# Surrogate-model predictions for materials that may not exist (not calculations)

When the (111) orthorhombic TiGeO2 surface (Pmma) is calculated with ML-RPBE, the RPBE-calculated oxygen adsorption energy ΔE_O* is -0.53 eV. When the (100) cubic GaIr2As surface (Fm-3m) is calculated with an ML model of the study of adsorption in HSE06 (starting from r2SCAN's structures), the OH adsorption energy (HSE06) is 0.35 eV. We ran ML-RPBE on the (01-12) rhombohedral Sc4Hf3WN8 surface (R-3m) and found that its RPBE-calculated hydrogen adsorption energy ΔE_H* is -0.68 eV. We ran an ML model of the study of adsorption in HSE06+D4 (starting from r2SCAN's structures) on the (110) surface of BeMgP4 (P43) and found that its energy of adsorption of CO from the D4-corrected HSE06 hybrid functional is -0.91 eV. We ran ML-RPBE on the (0001) surface of Ni2Te2Pt2Rh15 (R-3) and found that its RPBE-calculated hydrogen adsorption energy ΔE_H* is -0.27 eV. When the (211) surface of YAgO4 (Pbam) is calculated with an ML model of the study of adsorption in HSE06 (starting from r2SCAN's structures), the HSE06 adsorption energy of O is 2.36 eV. When the (01-15) rhombohedral CaZrAs2 surface (R-3m) is calculated with ML-r²SCAN, the oxygen adsorption energy calculated with the r²SCAN functional is -0.39 eV. We ran ML-RPBE on the (101) orthorhombic Hf3AuSb7 surface (Pnma) and found that its RPBE Ead(CO) is -1.00 eV.